Estimates for ideal, clean interfaces

Calculations on the Pd(110) (Fm-3m)/V2C(010) (Pbcn) interface with ML-predicted r²SCAN+rVV10 yield a work of separation W_sep of 4.74 J m⁻².
Calculations on the LaCd(100) (Pm-3m)/SrSnO3(010) (Pnma) interface with ML-predicted r²SCAN+rVV10 (remark: this method failed a lab check: work of separation) yield a work of separation W_sep of 3.88 J m⁻².
Calculations on the RuO2(110) (P42/mnm)/HfRu(110) (Pm-3m) interface with ML-predicted r²SCAN+rVV10 yield a work of separation W_sep of 4.34 J m⁻².
With ML-predicted r²SCAN+rVV10, we obtain for the CoSi2(110) (fluorite type)–CoAl(110) interface (remark: this method has passed no lab check, and failed one on pairs that react) a work of separation W_sep of 3.78 J m⁻².
Calculations on the BeTe(110) (F-43m)/KCl(100) (Fm-3m) interface with ML-predicted r²SCAN+rVV10 yield a work of separation W_sep of 0.16 J m⁻².
Calculations on the Nb2Se9(001) (P-1)/ZnGa2O4(100) (Fd-3m) interface with ML-predicted r²SCAN+rVV10 yield a work of separation W_sep of 0.71 J m⁻².
With ML-predicted r²SCAN+rVV10, we obtain for Au(111) on CaTiO3(100) (orthorhombic perovskite structure) (remark: this method failed a lab check: a work of adhesion's change between two substrates) a work of separation W_sep of 0.65 J m⁻².
Calculations on P4/nmm HfSiS(001) on Pnna GeAsSe(001) with ML-predicted r²SCAN+rVV10 (remark: this method failed a lab check: work of separation) yield a work of separation W_sep of 0.45 J m⁻².
Calculations on the YPd3(100) (Pm-3m)/Li2S(111) (Fm-3m) interface with ML-predicted r²SCAN+rVV10 (remark: this method failed a lab check: work of separation) yield a work of separation W_sep of 0.97 J m⁻².
Calculations on the YZn(110) (Pm-3m)/HfZrO4(001) (P-1) [baddeleyite (001)] interface with ML-predicted r²SCAN+rVV10 (remark: this method failed a lab check: work of separation) yield a work of separation W_sep of 2.06 J m⁻².
Calculations on the Ni(110) (Fm-3m)/CdSe(100) (F-43m) interface with ML-predicted r²SCAN+rVV10 (remark: this method failed a lab check: work of separation) yield a work of separation W_sep of 1.77 J m⁻².
Calculations on P-6m2 NbN(10-10) on Pmc21 ScAlN2(010) [wurtzite (10-10)] with ML-predicted r²SCAN+rVV10 (remark: this method failed a lab check: work of separation) yield a work of separation W_sep of 2.18 J m⁻².
Calculations on the InGaSb2(001) (P-4m2) [zincblende (100)]/AgGaSe2(101) (I-42d) interface with ML-predicted r²SCAN+rVV10 yield a work of separation W_sep of 0.64 J m⁻².
Calculations on the ZrTe(10-11) (P-6m2)/Pd5B2(100) (C2/c) interface with ML-predicted r²SCAN+rVV10 yield a work of separation W_sep of 3.03 J m⁻².
With ML-predicted r²SCAN+rVV10, we obtain for the HfSiS(001) (P4/nmm)/RbCaF3(110) (Pm-3m) interface (remark: this method failed a lab check: work of separation) a work of separation W_sep of 0.62 J m⁻².
With ML-predicted r²SCAN+rVV10, we obtain for the Bi(0001) (R-3m)/CsICl2(12-32) (R-3m) interface (remark: this method failed a lab check: work of separation) a work of separation W_sep of 0.24 J m⁻².